Estimates, from a fitted model

# ML-estimated melting point [K]; ML-estimated shear modulus [GPa]; ML-estimated formation enthalpy [eV/atom]
Sc-W compound ScW2, 2689 80 -0.03
SeF4, 250 7.0 -1.7
Nb0.8181Hf0.0909B2 (P6/mmm), 3282 219 -0.75
CoGeRh2, 1457 68 -0.35
rubidium palladium platinum iodide (Rb8PdPt3I24), 708 6.1 -0.9
Al-Sn compound Al6Sn5, 650 30.0 0.00
V-Co compound VCo2, 1523 87 -0.14
NaP4N7 (Pnma), 1312 81 -0.57
KGeF3, 553 9.9 -2.6
lithium antimonide (LiSb), 800 14.7 -0.44
Na6AlZn3As3P2, 1181 23.9 -0.57
Y-Ni-Ru compound YNiRu, 1614 52 -0.36
cerium cobalt tin germanide (CeCo9Sn3Ge7), 1365 83 -0.31
La-Pr compound La2Pr, 1164 14.6 -0.05
Cu-Pd compound Cu5Pd (F-43m, no. 216), 1249 48.2 -0.08
Lu2Se3, 2003 28.7 -2.0